Within ML-r2SCAN and r2SCAN+rVV10, Al2Ge2S7 (space group Imm2, No. 44) is found to have a static permittivity of 8. Within ML-r2SCANh, CaAl2O4 (space group P21/m, No. 11) is found to have a static permittivity of 10.